Crystal	Method	Remark	Electron barrier from the first layer into the second [eV]
KTa₀.₅Nb₀.₅O₃/NaTaO₃ heterojunction, pseudomorphic on BaTiO₃(001)	an ML model of a dielectric-dependent hybrid+SOC	this method failed a lab check	0.69
β-(In₀.₁₂₅Ga₀.₈₇₅)₂O₃/β-AlIn₀.₅Ga₀.₅O₃ heterojunction, pseudomorphic on β-Al₀.₅Ga₁.₅O₃(−201)	an ML model of a dielectric-dependent hybrid+SOC	this method failed a lab check	0.30
β-(In₀.₂₅Ga₀.₇₅)₂O₃/β-(In₀.₁₂₅Ga₀.₈₇₅)₂O₃ heterojunction, pseudomorphic on β-Al₀.₅In₀.₅GaO₃(−201)	an ML model of a dielectric-dependent hybrid+SOC	this method failed a lab check	0.03
β-Al₀.₂₅In₀.₅Ga₁.₂₅O₃/β-(In₀.₁₂₅Ga₀.₈₇₅)₂O₃ heterojunction, pseudomorphic on β-Al₀.₅In₀.₅GaO₃(001)	an ML model of a dielectric-dependent hybrid+SOC	this method failed a lab check	-0.04